Neural-network predictions.

indium titanium fluoride InTiF₆ [No. 2] / ML-r²SCAN+U / hole mass: 18.2 m_e
PtCoO₂(01-12) [R-3m]/Cu₃TaS₄(110) [P-43m] interface / ML-r²SCAN+rVV10 with HSE06 band edges (remark: this method failed a lab check) / electron barrier: 1.73 eV
MgAu(110) [Pm-3m]/MoTe₂(0001) [P6₃/mmc] interface / ML-r²SCAN+rVV10 (remark: this method failed a lab check) / work of separation: 0.58 J/m²
CrOCl [Pmmn] / ML-r²SCAN+U+rVV10 and HSE06 / electronic permittivity: 4.01
MgZr₂Mn intermetallic [No. 123], (101) slab / ML-r2SCAN / adsorption energy of CH3 by r2SCAN: -0.19 eV
Bi₃Te₂S [No. 164], neutral Te vacancy defect (VTe), Te-rich limit / ML-r²SCAN+rVV10 / formation energy: 1.70 eV
praseodymium aluminum oxide PrAlO₃ [No. 62] / ML-r²SCAN, quasi-harmonic to first order / mean linear thermal expansion at 300 K by r2SCAN: 7.5 10⁻⁶/K
cesium lithium lanthanum bromide CsLi₂LaBr₆ [No. 119] / ML-r²SCAN+rVV10 / hole mass: 2.87 m_e
amorphous Hf0.8Si0.2O1.71N0.19 on monolayer WSe2 / ML-r²SCAN with hybrid band edges (remark: a learned potential made the glass; this method failed a lab check) / electron barrier: 1.48 eV
Sn [I41/amd], dilute Ta solute / ML-r2SCAN / heat of solution from its element: 2.21 eV
Mn in Ni at 700 K / ML-r2SCAN / free energy of segregation to grain boundaries: -0.21 eV
lutetium aluminum garnet (Al₅Lu₃O₁₂), (110) slab / an ML model of the study of adsorption in HSE06 (starting from r²SCAN's structures) / adsorption energy of H2O by HSE06: -1.60 eV